# A fitted model's guesses for known or invented materials

formula	theory	remark	interface separation energy [J/m2]
tetragonal NbAs(101)/cubic NdCd(110)	ML-r2SCAN+rVV10	this method failed a lab check	2.65
cubic VIr3(111)/rhombohedral Al6Ge5(10-11)	ML-r2SCAN+rVV10	this method failed a lab check	3.80
orthorhombic CuSe2(101)/hexagonal CdS(10-10)	ML-r2SCAN+rVV10	this method failed a lab check	0.48
cubic TiC(100)/cubic MgCu2(111), coincidence cell 4	ML-r2SCAN+rVV10	this method failed a lab check	2.46
cubic AlP(111)B/cubic K3AuO(110)	ML-r2SCAN+rVV10	this method failed a lab check	1.40
R-3 MgPSe3(0001) on P-3m1 SnSe2(0001)	ML-r2SCAN+rVV10	this method failed a lab check	0.24
tetragonal WSi2(110)/hexagonal BaAgP(10-10)	ML-r2SCAN+rVV10	this method failed a lab check	1.41
cubic C(110)/orthorhombic SiS2(010)	ML-r2SCAN+rVV10	this method failed a lab check	0.28
tetragonal CuAl2(110)/orthorhombic CrB(010), coincidence cell 3	ML-r2SCAN+rVV10	this method failed a lab check	4.32
orthorhombic Nb5B6(010)/cubic BaZrO3(100)	ML-r2SCAN+rVV10	this method failed a lab check	2.55
hexagonal Zr(0001)/orthorhombic SrSn(010)	ML-r2SCAN+rVV10	this method failed a lab check	1.52
tetragonal Co2B(101)/cubic HfC(100)	ML-r2SCAN+rVV10	this method failed a lab check	3.47
hexagonal CrSb(10-11)/hexagonal CuI(10-10)	ML-r2SCAN+rVV10	this method failed a lab check	1.06
rhombohedral MoB2(01-12)/cubic ZrO2(111)	ML-r2SCAN+rVV10	this method failed a lab check	1.81
tetragonal V5Si3(101)/cubic CuI(110)	ML-r2SCAN+rVV10	this method failed a lab check	1.62
cubic ErAs(100)/orthorhombic YCuS2(100)	ML-r2SCAN+rVV10	this method failed a lab check	0.70
tetragonal W5Si3(101)/tetragonal ZnF2(101)	ML-r2SCAN+rVV10	this method failed a lab check	1.41
R-3m PdCoO2(01-12) on P4/mmm MnPd(110)	ML-r2SCAN+rVV10	this method failed a lab check	2.46
Fm-3m SnTe(100) on R-3m RbLuO2(10-14)	ML-r2SCAN+rVV10	this method failed a lab check	0.57
tetragonal BaTe3(100)/orthorhombic WTe2(001)	ML-r2SCAN+rVV10	this method failed a lab check	0.23
tetragonal MgF2(100)/orthorhombic Sb2S3(100)	ML-r2SCAN+rVV10	this method failed a lab check	0.21
Fm-3m VN(100) on P-3m1 MgO2H2(0001)	ML-r2SCAN+rVV10	this method failed a lab check	0.49
TaN(10-11) [P-6m2]/rhombohedral In6WO12(11-20)	ML-r2SCAN+rVV10	this method failed a lab check	3.64
R-3 CaSnF6(01-12) on Fd-3m C(111)	ML-r2SCAN+rVV10	this method failed a lab check	1.16